Predictions of a model fitted to DFT for materials that may not exist

| Compound | Symmetry | Case | Method | Remark | Result |
|---|---|---|---|---|---|
| BV<sub>3</sub>O<sub>9</sub> | C2/c, No. 15 | F<sub>O</sub> center, at the allowed chemical potentials that minimize its formation energy | ML-r²SCAN with HSE06 band edges | further charges may be stable | formation energy with Fermi level in mid gap -0.2 eV |
| Ag<sub>2</sub>CdSnTe<sub>3</sub>S | Cm, No. 8 | P<sub>i</sub> center | an ML model of the study of a defect (r²SCAN+rVV10, against HSE06's band edges) | further charges may be stable | defect's formation energy in mid-gap, under the growth that favours it 2.0 eV |
| Mg<sub>2</sub>FeTe<sub>3</sub> | Cc, No. 9 | Te<sub>Mg</sub> center, at the allowed chemical potentials that minimize its formation energy | ML-r²SCAN+rVV10 with HSE06 band edges | further charges may be stable | formation energy with Fermi level in mid gap 1.7 eV |
| AgGaTeS | Cc, No. 9 | N<sub>S</sub> center | an ML model of the study of a defect (r²SCAN+rVV10, against HSE06's band edges) | further charges may be stable | defect's formation energy in mid-gap, under the growth that favours it 2.1 eV |
| Sc<sub>2</sub>SeS<sub>2</sub> | Immm, No. 71 | K<sub>Se</sub> center, at the allowed chemical potentials that minimize its formation energy | ML-r²SCAN with HSE06 band edges | further charges may be stable | formation energy with Fermi level in mid gap 2.1 eV |
| YZnPO | R-3m | Al on Zn's site, in the growth that favours it most | ML-r²SCAN with HSE06 band edges | further charges may be stable | formation energy with Fermi level in mid gap 1.4 eV |
| Al2GeTe | I-42d | Mn on Al's site | an ML model of the study of a defect (r²SCAN+rVV10, against HSE06's band edges) | further charges may be stable | defect's formation energy in mid-gap, under the growth that favours it 1.4 eV |
| lapieite (CuNiSbS<sub>3</sub>) | - | Cl<sub>S</sub> center, at the allowed chemical potentials that minimize its formation energy | ML-r²SCAN with HSE06 band edges | further charges may be stable | formation energy with Fermi level in mid gap 0.9 eV |
| CuBSe2 | I-42d | Mg on Cu's site, in the growth that favours it most | ML-r²SCAN with HSE06 band edges | further charges may be stable | formation energy with Fermi level in mid gap 1.9 eV |
| Sr<sub>3</sub>P<sub>4</sub> | Fdd2, No. 43 | C<sub>P</sub> center, at the allowed chemical potentials that minimize its formation energy | ML-r²SCAN+rVV10 with HSE06 band edges | further charges may be stable | formation energy with Fermi level in mid gap 2.7 eV |
| SbAs3Se6 | P21/m | Si on As's site, in the growth that favours it most | ML-r²SCAN+rVV10 with HSE06 band edges | further charges may be stable | formation energy with Fermi level in mid gap 0.8 eV |
| NaZnInSeS<sub>2</sub> | R3m, No. 160 | Se<sub>Zn</sub> center, at the allowed chemical potentials that minimize its formation energy | ML-r²SCAN+rVV10 with HSE06 band edges | further charges may be stable | formation energy with Fermi level in mid gap 1.5 eV |
| ordered Ba<sub>0.75</sub>Sr<sub>0.25</sub>O | Cmmm, No. 65 | Li<sub>Sr</sub> center, at the allowed chemical potentials that minimize its formation energy | ML-r²SCAN with HSE06 band edges | further charges may be stable | formation energy with Fermi level in mid gap 0.4 eV |
| Cu2CdGeS4 | Pmn21 | Al on Ge's site, in the growth that favours it most | ML-r²SCAN with HSE06 band edges | further charges may be stable | formation energy with Fermi level in mid gap 0.3 eV |
| HfTaO<sub>3</sub>N | Amm2, No. 38 | P<sub>N</sub> center, at the allowed chemical potentials that minimize its formation energy | ML-r²SCAN with HSE06 band edges | further charges may be stable | formation energy with Fermi level in mid gap 3.1 eV |
| BaAg<sub>2</sub>GeSe<sub>4</sub> | I222, No. 23 | Ga<sub>Ge</sub> center, at the allowed chemical potentials that minimize its formation energy | ML-r²SCAN+rVV10 with HSE06 band edges | further charges may be stable | formation energy with Fermi level in mid gap -0.7 eV |